According to ML-r2SCAN+rVV10 shifted to the HSE06 gap, Cd4 Ge3 S1 Se9 Zn2 in C2/c has an efficiency of an ideal solar cell 0.5 μm thick by direct absorption of 25 %.
According to ML-r2SCAN+U+rVV10 shifted to the HSE06 gap, C2H6KO10P2V2 in P-1 has an efficiency of an ideal solar cell 0.5 μm thick by direct absorption of 1 %.
At the ML-r2SCAN+rVV10 shifted to the HSE06 gap level, BaCuScSe3 (barium copper scandium selenide) in P21/m shows an efficiency of an ideal solar cell 0.5 μm thick by direct absorption of 15 %.
At the ML-r2SCAN shifted to the HSE06 gap level, CaGdLuO4 in Pnma shows an efficiency of an ideal solar cell 0.5 μm thick by direct absorption of 0 %.
At the ML-r2SCAN shifted to the HSE06 gap+SOC level, BaLaBi2Se6 (barium lanthanum bismuth selenide) in P21/c shows an efficiency of an ideal solar cell 0.5 μm thick by direct absorption of 15 %.
According to ML-r2SCAN+rVV10 shifted to the HSE06 gap, Br1 I4 Tl5 in Immm has an efficiency of an ideal solar cell 0.5 μm thick by direct absorption of 10 %.
According to ML-r2SCAN shifted to the HSE06 gap, Cr(SeO3)F in P-1 has an efficiency of an ideal solar cell 0.5 μm thick by direct absorption of 0 %.
At the ML-r2SCAN shifted to the HSE06 gap level, BaPtNpO6 (barium platinum neptunium oxide) in P312 shows an efficiency of an ideal solar cell 0.5 μm thick by direct absorption of 4 %.
At the ML-r2SCAN shifted to the HSE06 gap level, NiZn2InSe4 (nickel zinc indium selenide) in I-42m shows an efficiency of an ideal solar cell 0.5 μm thick by direct absorption of 29 %.
At the ML-r2SCAN+rVV10 shifted to the HSE06 gap level, Fr2Na5O2Br3 in I4/mmm shows an efficiency of an ideal solar cell 0.5 μm thick by direct absorption of 3 %.
At the ML-r2SCAN+rVV10 shifted to the HSE06 gap level, Ca1 F1 S2 Sb1 in Pnma shows an efficiency of an ideal solar cell 0.5 μm thick by direct absorption of 24 %.
According to ML-r2SCAN shifted to the HSE06 gap, Fr1 K1 O6 Rb2 Te2 in P4/mmm has an efficiency of an ideal solar cell 0.5 μm thick by direct absorption of 0 %.
At the ML-r2SCAN shifted to the HSE06 gap level, In2 O14 P4 Sr1 in C2/c shows an efficiency of an ideal solar cell 0.5 μm thick by direct absorption of 0 %.
At the ML-r2SCAN+rVV10 shifted to the HSE06 gap level, H4 N12 P2 in P21/c shows an efficiency of an ideal solar cell 0.5 μm thick by direct absorption of 0 %.
According to ML-r2SCAN+rVV10 shifted to the HSE06 gap, LiInCl4 (lithium indium chloride) in P2/m has an efficiency of an ideal solar cell 0.5 μm thick by direct absorption of 0 %.
According to ML-r2SCAN+rVV10 shifted to the HSE06 gap, C12H11BrN2Hg in P-1 has an efficiency of an ideal solar cell 0.5 μm thick by direct absorption of 2 %.
According to ML-r2SCAN shifted to the HSE06 gap, LiScSnS3 (lithium scandium tin sulfide) in Pnma has an efficiency of an ideal solar cell 0.5 μm thick by direct absorption of 12 %.
According to ML-r2SCAN shifted to the HSE06 gap, BaMgAlF7 (barium magnesium aluminum fluoride) in P21/c has an efficiency of an ideal solar cell 0.5 μm thick by direct absorption of 0 %.
According to ML-r2SCAN shifted to the HSE06 gap, Au2In2SiS6 in Cc has an efficiency of an ideal solar cell 0.5 μm thick by direct absorption of 14 %.
At the ML-r2SCAN shifted to the HSE06 gap level, Li2SnSe3 in Cmc21 shows an efficiency of an ideal solar cell 0.5 μm thick by direct absorption of 14 %.
At the ML-r2SCAN+U shifted to the HSE06 gap level, Al9 O24 Si4 Ta2 in C2/m shows an efficiency of an ideal solar cell 0.5 μm thick by direct absorption of 14 %.
According to ML-r2SCAN shifted to the HSE06 gap, Al3 Ba14 Gd7 H1 O47 V7 in P-1 has an efficiency of an ideal solar cell 0.5 μm thick by direct absorption of 0 %.
At the ML-r2SCAN+U+rVV10 shifted to the HSE06 gap level, V3OF11 in Pc shows an efficiency of an ideal solar cell 0.5 μm thick by direct absorption of 1 %.
According to ML-r2SCAN+rVV10 shifted to the HSE06 gap, Cs2RbTl3Cl6 (cesium rubidium thallium chloride) in C2/m has an efficiency of an ideal solar cell 0.5 μm thick by direct absorption of 0 %.
At the ML-r2SCAN shifted to the HSE06 gap level, Cl2 F5 Hg2 Rb3 in I4/mmm shows an efficiency of an ideal solar cell 0.5 μm thick by direct absorption of 0 %.
At the ML-r2SCAN+rVV10 shifted to the HSE06 gap level, Cs2Ag2NpTe4 (cesium silver neptunium telluride) in C2/m shows an efficiency of an ideal solar cell 0.5 μm thick by direct absorption of 19 %.
According to ML-r2SCAN shifted to the HSE06 gap, KCuN3F5 in Pna21 has an efficiency of an ideal solar cell 0.5 μm thick by direct absorption of 0 %.
At the ML-r2SCAN shifted to the HSE06 gap level, Cs2AgAuH6 (cesium silver gold hydride) in I4/mmm shows an efficiency of an ideal solar cell 0.5 μm thick by direct absorption of 2 %.
At the ML-r2SCAN+rVV10 shifted to the HSE06 gap level, Sr3CaSe4 (strontium calcium selenide) in P4/mmm shows an efficiency of an ideal solar cell 0.5 μm thick by direct absorption of 1 %.
According to ML-r2SCAN shifted to the HSE06 gap, K2SrMg2O4 (potassium strontium magnesium oxide) in C2/m has an efficiency of an ideal solar cell 0.5 μm thick by direct absorption of 0 %.
At the ML-r2SCAN+rVV10 shifted to the HSE06 gap level, Se3 Te1 Zr2 in P-3m1 shows an efficiency of an ideal solar cell 0.5 μm thick by direct absorption of 6 %.
At the ML-r2SCAN shifted to the HSE06 gap level, Ba2AgO2F in R-3m shows an efficiency of an ideal solar cell 0.5 μm thick by direct absorption of 0 %.